Task: estimate the ML-r2SCAN result for monoclinic Ba5Mg2Bi5Sb2O19 (C2).
Answer: formation energy per atom -2.13 eV/atom

Task: estimate the ML-r²SCAN+U result for tetragonal Li2SrCoO4 (P4/mmm).
Answer: formation energy per atom -1.92 eV/atom